Estimates, from a fitted model

For each compound: ML-estimated forbidden gap [eV]; ML-estimated thermal conductivity [W/mK]; ML-estimated static dielectric constant ε_s; ML-estimated Debye temperature [kelvins]
TaP2Ti2O10, 2.2, 2.58, 17, 469
CsPb0.12Sn0.88I3, 1.3, 0.345, 31, 117
cubic Cd0.9Y0.1O (Fm-3m), 2.8, 2.94, 20, 343
BaDy0.66Gd0.34CuSe3, 1.9, 0.97, 14, 222
Zn0.4Ca0.3Sr0.3W0.95S0.05O4, 4.1, 1.85, 14, 323
Pca21 KClO2F2, 6.8, 0.83, 5.4, 206
Zr(WS4)2, 1.7, 2.29, 11, 210
Cs5Si6CuSe27, 1.7, 0.65, 9, 152